Mo4Cr5 (I4/mmm) was studied in ML-r2SCAN meta-GGA, where its ρ_calc equals 8.43 g cm⁻³.